Rough figures, taken from calculations and perturbed at random

Compound & Space group & System & Theory & Remark & Result \\
\hline
cubic diindium trioxide & - & (Si$_{In}$–C$_{O}$) defect complex & approximate HSE06 & C_O–Si_In(+5) has rearranged away from the named sites; C_O–Si_In(+5) may not be converged; the host may rearrange around C_O(+4) & binding energy of the complex (C$_{O}$ (q = +4) + Si$_{In}$ (q = +1) -> (C$_{O}$-Si$_{In}$) (q = +5), energy released on pairing) 1.01 eV \\
low quartz (silicon(IV) oxide) & - & (Zr$_{Si}$–P$_{Si}$) defect complex & approximate HSE06 & - & binding energy of the complex (neutral defects, energy released on pairing) -0.26 eV \\
rutile GeO2 & P42/mnm & Ga on Ge's site next to Sb on Ge's site & approximate HSE06 & - & binding energy of the complex (Ga$_{Ge}$ (q = -1) + Sb$_{Ge}$ (q = +1) -> (Ga$_{Ge}$-Sb$_{Ge}$) (q = 0), energy released on pairing) 0.18 eV \\
4H-SiC & P63mc & interstitial O next to interstitial O & approximate HSE06 & - & binding energy of the complex (neutral defects, energy released on pairing) 1.33 eV \\
beta-trisilicon tetranitride & - & (P$_{Si}$–C$_{N}$) defect complex & approximate HSE06 & - & binding energy of the complex (neutral defects, energy released on pairing) 3.48 eV \\
zircon-type hafnium(IV) silicate & - & (H$_{i}$–V$_{O}$) defect complex & approximate HSE06 & - & binding energy of the complex (V$_{O}$ (q = +2) + H$_{i}$ (q = +1) -> (V$_{O}$-H$_{i}$) (q = +3), energy released on pairing) -0.32 eV \\
elemental silicon-I & - & (Pt$_{Si}$–Ga$_{Si}$) defect complex & approximate HSE06 & - & binding energy of the complex (Ga$_{Si}$ (q = -1) + Pt$_{Si}$ (q = +2) -> (Ga$_{Si}$-Pt$_{Si}$) (q = +1), energy released on pairing) 0.88 eV \\
diamond-cubic Ge & Fd-3m & N on Ge's site next to a vacancy of Ge & approximate HSE06 & - & binding energy of the complex (N$_{Ge}$ (q = +1) + V$_{Ge}$ (q = -1) -> (N$_{Ge}$-V$_{Ge}$) (q = 0), energy released on pairing) 1.87 eV \\
wurtzite aluminium nitride & - & (Si$_{Al}$–S$_{N}$) defect complex & approximate HSE06 & - & binding energy of the complex (Fermi energy at mid-gap, energy released on pairing) -0.26 eV \\
zinc-blende SiGe & F-43m & B on Ge's site next to interstitial F, an ordered alloy & approximate HSE06 & B_Ge–F_i can rearrange into a lower defect; F_i can rearrange into a lower defect & binding energy of the complex (B$_{Ge}$ (q = -1) + F$_{i}$ (q = -1) -> (B$_{Ge}$-F$_{i}$) (q = -2), energy released on pairing) -0.75 eV \\
tungstenite (tungsten(IV) sulfide) & P6$_{3}$/mmc, hexagonal & (Ta$_{W}$–O$_{S}$) defect complex & approximate HSE06 & - & binding energy of the complex (Fermi energy at the conduction band edge, energy released on pairing) 0.67 eV \\
sinoite (disilicon dinitride oxide) & - & (H$_{i}$–O$_{N}$) defect complex & approximate HSE06 & O_N–H_i(+2) is lower with its parts further apart & binding energy of the complex (O$_{N}$ (q = +1) + H$_{i}$ (q = +1) -> (O$_{N}$-H$_{i}$) (q = +2), energy released on pairing) -1.03 eV \\
monoclinic HfZrO$_{4}$ (hafnium zirconate) & Pc, monoclinic & (Ti$_{Hf}$–La$_{Zr}$) defect complex, ordered alloy & approximate HSE06 & - & binding energy of the complex (Fermi energy at mid-gap, energy released on pairing) 0.07 eV \\
monoclinic InGaZnO$_{4}$ (indium gallium zinc oxide) & P2/m, monoclinic & (O$_{i}$–Sn$_{In}$) defect complex, ordered alloy & approximate HSE06 & - & binding energy of the complex (Sn$_{In}$ (q = +1) + O$_{i}$ (q = +1) -> (Sn$_{In}$-O$_{i}$) (q = +2), energy released on pairing) -0.45 eV \\
orthorhombic HfO$_{2}$ (hafnium(IV) oxide) & Pca2$_{1}$, orthorhombic & (Si$_{Hf}$–N$_{O}$) defect complex & approximate HSE06 & some electrons of N_O–Si_Hf(-2) may be the host's own & binding energy of the complex (N$_{O}$ (q = -1) + Si$_{Hf}$ (q = -1) -> (N$_{O}$-Si$_{Hf}$) (q = -2), energy released on pairing) -0.13 eV \\
zinc-blende gallium(III) antimonide & F$\bar{4}$3m, cubic & (V$_{Sb}$–Si$_{Sb}$) defect complex & approximate HSE06 & Si_Sb–v_Sb can rearrange into a lower defect; v_Sb can rearrange into a lower defect & binding energy of the complex (Si$_{Sb}$ (q = -1) + V$_{Sb}$ (q = +1) -> (Si$_{Sb}$-V$_{Sb}$) (q = 0), energy released on pairing) 0.22 eV \\
wurtzite zinc monoxide & P6$_{3}$mc, hexagonal & (Mg$_{Zn}$–F$_{O}$) defect complex & approximate HSE06 & - & binding energy of the complex (Fermi energy at the conduction band edge, energy released on pairing) -0.16 eV \\
zinc-blende aluminium arsenide & F$\bar{4}$3m, cubic & (O$_{As}$–Be$_{Al}$) defect complex & approximate HSE06 & - & binding energy of the complex (neutral defects, energy released on pairing) 2.5 eV \\
hexagonal La2O3 & P-3m1 & Ge on La's site next to Si on La's site & approximate HSE06 & - & binding energy of the complex (Ge$_{La}$ (q = -3) + Si$_{La}$ (q = +1) -> (Ge$_{La}$-Si$_{La}$) (q = -2), energy released on pairing) 0.92 eV \\
wurtzite gallium mononitride & - & (C$_{N}$–C$_{N}$) defect complex & approximate HSE06 & C_N–C_N(+4) may not be converged; the host may rearrange around C_N–C_N(+4); the host may rearrange around C_N(+3) & binding energy of the complex (C$_{N}$ (q = +1) + C$_{N}$ (q = +3) -> (C$_{N}$-C$_{N}$) (q = +4), energy released on pairing) 2.39 eV \\
zinc-blende gallium monoarsenide & - & (Zn$_{Ga}$–B$_{Ga}$) defect complex & approximate HSE06 & - & binding energy of the complex (Fermi energy at the valence band edge, energy released on pairing) -0.19 eV \\
ZrSiO4 & I41/amd & vacancy of O next to a vacancy of Zr & approximate HSE06 & the host may rearrange around v_O–v_Zr(+3); v_O–v_Zr(+3) may not be converged; the host may rearrange around v_Zr(+1); a lower state of v_Zr(+1) may be missing & binding energy of the complex (V$_{O}$ (q = +2) + V$_{Zr}$ (q = +1) -> (V$_{O}$-V$_{Zr}$) (q = +3), energy released on pairing) 1.32 eV \\
CuAu-I ordered InGaAs2 & P-4m2 & Sn on In's site next to Zn on Ga's site, an ordered alloy & approximate HSE06 & - & binding energy of the complex (Sn$_{In}$ (q = +1) + Zn$_{Ga}$ (q = -1) -> (Sn$_{In}$-Zn$_{Ga}$) (q = 0), energy released on pairing) 0.36 eV \\
alpha-aluminum(III) oxide & - & (Zr$_{Al}$–Hf$_{Al}$) defect complex & approximate HSE06 & - & binding energy of the complex (Fermi energy at the valence band edge, energy released on pairing) -0.19 eV \\